Neural-network predictions (not calculations):

[ML-r2SCAN meta-GGA] Sr2Cu3SnGe4 (space group No. 115), (110) slab: work function = 3.66 eV
[ML-HSE06 + spin-orbit coupling] GaSb0.3125As0.6875/Hg0.125Zn0.5Mg0.375Se heterostructure on InP(001) (remark: this method failed a lab check): barrier height for holes going from the first layer to the second layer = 1.36 eV
[ML-RPBE] IrPd (space group R-3m), (01-12) surface: O adsorption energy (RPBE) = 0.83 eV
[ML-r2SCAN meta-GGA] SrLiAs (space group No. 194): average linear thermal expansion coefficient at 300 K = 17.1 ppm/°C
[ML-r2SCAN meta-GGA] Sr3As2S6 (space group P21/c): static dielectric constant = 11.8
[ML-r2SCAN+rVV10] ZrTe2 contact to 1L-SnS2: unrelaxed work of separation W_sep = 0.22 J m⁻²
[ML-r2SCAN+rVV10] LaNpSc2Tl2Bi2S8 (space group No. 13), (10-2) slab: ionization potential = 4.06 eV
[ML-r2SCAN meta-GGA] Ca4SiS2 (space group No. 65): K0 = 40.8 GPa
[an ML model of a dielectric-dependent hybrid + spin-orbit coupling] AgTaO3/PbSnO3 heterostructure on SrZr0.75Ti0.25O3(001) (remark: this method failed a lab check): barrier height for holes going from the first layer to the second layer = 0.03 eV
[ML-HSE06 + spin-orbit coupling] GaAs/In0.6875Al0.3125As0.5P0.5 heterostructure on InP(001) (remark: this method failed a lab check): barrier height for electrons going from the first layer to the second layer = 0.26 eV
[ML-r2SCAN+rVV10] rhombohedral MoB2-type MoB2(10−14) covered by Os(0001) (remark: this method failed a lab check): work of separation W_sep = 4.35 J m⁻²
[ML-DFT (PBEsol)] V6WFe5 (space group No. 71): room-temperature resistivity = 28.2 μΩ-cm